ML estimates (not simulated directly):

When S₃Se₂Sr₆Te (space group C2/m) is calculated with ML-r2SCAN+rVV10, the vibrational free energy (298 K) is -37 meV/atom.